Approximate values: calculated results with some random noise added.

The short answer is that the approximate r2SCAN meta-GGA solute–vacancy pair binding energy (negative = repulsive) for Pt migration by the vacancy mechanism in Mo (Im-3m, bcc, on Mo's site, paired with a vacancy of Mo) is about 0.6 eV.
The entry for Pt migration by the vacancy mechanism in Cu (Fm-3m, fcc, on Cu's site, paired with a vacancy of Cu) records the approximate r2SCAN meta-GGA solute–vacancy pair binding energy (negative = repulsive) as 0.01 eV.
The entry for vacancy-mediated Zn diffusion on the Ru sublattice in hcp ruthenium records the approximate r2SCAN meta-GGA solute–vacancy pair binding energy (negative = repulsive) as about 0.40 eV.
The approximate r2SCAN meta-GGA result for the solute–vacancy pair binding energy (negative = repulsive) of vacancy-mediated Sn diffusion on the Rh sublattice in fcc rhodium is about 0.27 eV.
Estimated solute–vacancy pair binding energy (negative = repulsive) for vacancy-mediated Mo diffusion on the Al sublattice in fcc aluminum (approximate r2SCAN meta-GGA): about 0.2 eV.
As for vacancy-mediated Si diffusion on the Nb sublattice in bcc niobium, the solute–vacancy pair binding energy (negative = repulsive) with approximate r2SCAN meta-GGA comes out at about 0.5 eV.
In the case of Pd migration by the vacancy mechanism in Nb (Im-3m, bcc, on Nb's site, paired with a vacancy of Nb), the solute–vacancy pair binding energy (negative = repulsive) from approximate r2SCAN meta-GGA is about 0.2 eV.
With the approximate r2SCAN meta-GGA functional, the solute–vacancy pair binding energy (negative = repulsive) for vacancy-mediated Ni diffusion on the Au sublattice in fcc gold (remark: 2 of the search's elastic bands or relaxations gave no result, which could hide a lower path) works out to 0.0 eV.
The solute–vacancy pair binding energy (negative = repulsive) for vacancy-mediated Ag diffusion on the Au sublattice in fcc gold, according to approximate r2SCAN meta-GGA, is about 0.0 eV.
What does approximate r2SCAN meta-GGA give for the solute–vacancy pair binding energy (negative = repulsive) of vacancy-mediated Ga diffusion on the Ni sublattice in fcc nickel? 0.11 eV.
When vacancy-mediated Ge diffusion on the Ru sublattice in hcp ruthenium is treated with approximate r2SCAN meta-GGA, the solute–vacancy pair binding energy (negative = repulsive) is about 0.46 eV.
